# Learned estimates of DFT results (not simulated directly)

ML-r2SCAN predicts that the (101) surface plane of orthorhombic Ti₂Ge₃ (space group Fmmm) has a vacuum work function of 4.40 eV.